Pt9SrSb2 [P2/m] by ML-r2SCAN → predicted band gap 0.00 eV
YbY₆Hg₂₃P₆ (ytterbium yttrium mercury phosphide) [Pm, monoclinic], Y–Hg exchange defect, charge: 0 by ML-r2SCAN → energy to exchange two nearby atoms 1.46 eV
non-crystalline GaTiOxNy (Ga:Ti = 90:10, O:N = 77:23) by ML-r2SCAN (remark: a learned potential made the glass) → formation energy -1.93 eV/atom
film of GdB₂ on AlN(0001) by ML-r2SCAN with HSE06 band edges (remark: this method failed a lab check; 4f levels left out) → electron barrier 2.72 eV
non-crystalline Sc₀.₈₆Ti₀.₀₆C₀.₀₄N₀.₀₄ (ρ = 2.429 g/cm³) by ML-r2SCAN (remark: a learned potential made the glass) → static dielectric constant 16.0
W3Ru [Pm-3n], (100) surface by ML-r2SCAN → surface energy 3.27 J/m2
SrHgF₅ (strontium mercury fluoride) [C2/c, monoclinic] by ML-r2SCAN and HSE06 → static dielectric constant 7.9
Pr₃WO₆(TlO₃) [P6₃, hexagonal] by ML-r2SCAN → hole mass 5.6 m_e
non-crystalline AlBOxNy (Al:B = 69:31, O:N = 58:42) by ML-r2SCAN with HSE06's shift (remark: a learned potential made the glass; this method failed a lab check) → predicted Tauc gap 4.91 eV
In₄GeSe₈ [R3m, rhombohedral], (112̄0) surface by ML-r2SCAN → surface energy 0.23 J/m2
amorphous SiO2/HfO2 with an oxide layer of 50% Y and 50% Sc by ML-r2SCAN (remark: a learned potential made the glass; this method failed a lab check; the HfO2 is largely crystalline) → threshold shift -0.266 V
HfThSe₂S₂ [Cc, monoclinic] by ML-r2SCAN → formation energy -1.87 eV/atom